# ML estimates for known or invented materials

formula; symmetry; functional; Debye temperature θD [K]
DyAuP₃; I4mm, #107; ML-DFT (r2SCAN); 265
Sr₂N₂S; C2/c, #15; ML-r2SCAN+rVV10; 349
Ba2YCoS5; Cmc21; ML-r2SCAN+rVV10; 265
Mg3NiPd2Cu3; P-62m; ML-DFT (r2SCAN); 338